Machine-learning estimates (not calculations)

[ML-r2SCANh] Sr₄Ti₁₁O₂₆ in #1: low-frequency dielectric constant = 38.5
[ML-r2SCAN+U and HSE06] BaLaSbNiO₆ in #1: low-frequency dielectric constant = 18.1
[ML-PBE0] Na₂SbAsO₆ in #74: low-frequency dielectric constant = 11.7
[ML-r²SCAN] Lu₆WS₁₂ in #148: low-frequency dielectric constant = 30.5
[ML-r2SCAN+U and HSE06] MoHPO₃·2H₂O in #19: low-frequency dielectric constant = 5.44
[ML-r2SCAN+U and HSE06] Ca₃Ni₄Mn(SO₄)₈ in #12: low-frequency dielectric constant = 7.6
[ML-r²SCAN] Ag2BiAlSe4 in Pmn21: low-frequency dielectric constant = 14.2
[ML-r2SCAN+rVV10] W₄O₅S₃ in #160: low-frequency dielectric constant = 10.8
[ML-r2SCAN and r2SCAN+rVV10] Sr₂Ag₂AsP in #187: low-frequency dielectric constant = 21.9
[ML-r2SCAN and r2SCAN+rVV10] Lu2BeS4 in Cm: low-frequency dielectric constant = 12.9
[ML-HSEsol] Sr₂HfTe₄ in #55: low-frequency dielectric constant = 27.8
[ML-r²SCAN] La₂AlN₃ in #15: low-frequency dielectric constant = 36.0